silver aluminum disulfide in Pna2₁, S-on-Al antisite; ML-r²SCAN with HSE06 band edges (remark: further charges may be stable); (+/0) thermodynamic transition level above the valence band edge: 0.8 eV
tetragonal IrO₂(110)/rhombohedral Ca₂AsI(0001); ML-r²SCAN+rVV10 with HSE06 band edges (remark: this method failed a lab check); electron injection barrier: 1.9 eV
beryllium selenide in P6₃mc; ML-r²SCAN; clamped-ion permittivity ε∞ computed with the r2SCAN functional: 5.6
amorphous Hf₀.₇₉La₀.₀₈Si₀.₀₉Ta₀.₀₄Ox; ML-r²SCAN+rVV10 (remark: a learned potential made the glass); density: 8.5 g/cm^3
amorphous La₀.₇₅Zr₀.₁₃Si₀.₁₂O₁.₆₃; ML-r²SCAN with HSE06's shift (remark: a learned potential made the glass; this method failed a lab check); predicted Tauc optical gap: 5.2 eV
Nb2Ir3Pt2 in Pm; ML-r²SCAN; elastic shear modulus: 129 GPa
AgSbI₄ in P2/c; ML-r²SCAN+rVV10; elastic shear modulus: 7 GPa
Sr/Ga₂AsSb(110); ML-r²SCAN; interfacial energy σ: -2.4 J m-2
amorphous Fe₀.₆₇Co₀.₁₃Hf₀.₁₂B₀.₀₈; ML-r²SCAN (remark: a learned potential made the glass); formation energy E_f: 0.0 eV per atom
Bi(0001)/1L antimonene junction; ML-r²SCAN+rVV10 with HSE06 band edges (remark: this method failed a lab check); electron injection barrier: 0.6 eV
In₀.₁₈₇₅Al₀.₅₆₂₅Ga₀.₂₅As₀.₉₃₇₅Sb₀.₀₆₂₅/ZnS₀.₂₅Se₀.₆₂₅Te₀.₁₂₅ heterojunction (substrate: Ge(110)); ML-HSE06 + spin-orbit coupling (remark: this method failed a lab check); hole barrier from In₀.₁₈₇₅Al₀.₅₆₂₅Ga₀.₂₅As₀.₉₃₇₅Sb₀.₀₆₂₅ into ZnS₀.₂₅Se₀.₆₂₅Te₀.₁₂₅: 0.8 eV
Fe₆Ge₂B(101̄0) surface in P6̄2m; ML-r²SCAN; workfunction: 4.7 eV